Estimates, from a fitted model

For each compound: ML-estimated elastic constant c33 [GPa]; ML-estimated modulus of rigidity [GPa]; ML-estimated thermal conductivity [W/(m K)]
NiBrF | 37.5, 19.6, 4.39
Sb9Pd24Pb | 201, 35.2, 13.1
Si0.99Ge0.01O2 | 104, 44.4, 5.7
Ti2GaSbO8 | 428, 103, 5.8
nickel boride NiB2 | 410, 115, 49.6
barium europium fluoride Ba3EuF8 | 89, 25.6, 1.97
scandium boride ScB4 | 412, 153, 56
manganese gallium silicide Mn5Ga2Si | 197, 74, 8.0
hafnium chloride HfCl2 | 60, 27.2, 7.7
thallium bromide TlBr3 | 29.3, 5.7, 0.433
Li3SmHo3SF13 | 125, 36.7, 1.75